# Approximate values from a learned model for known or invented materials (not simulated directly)

* GeIrSe (P2_1), antimony substituting for selenium (SbSe), in the growth that favours it most: ML-r²SCAN with HSE06 band edges (remark: further charges may be stable) formation energy for EF in the middle of the band gap 0.7 eV
* Ca2MgSe3 (Immm), lithium substituting for calcium (LiCa), in the growth that favours it most: ML-r²SCAN with HSE06 band edges (remark: further charges may be stable) formation energy for EF in the middle of the band gap -0.4 eV
* Al2CS (P-4m2), N on S's site, in the growth that favours it most: ML-r²SCAN with HSE06 band edges (remark: further charges may be stable) formation energy for EF in the middle of the band gap 2.6 eV
* InSb2Se (P-1), Se vacancy, in the growth that favours it most: ML-r²SCAN with HSE06 band edges (remark: further charges may be stable) formation energy for EF in the middle of the band gap 1.2 eV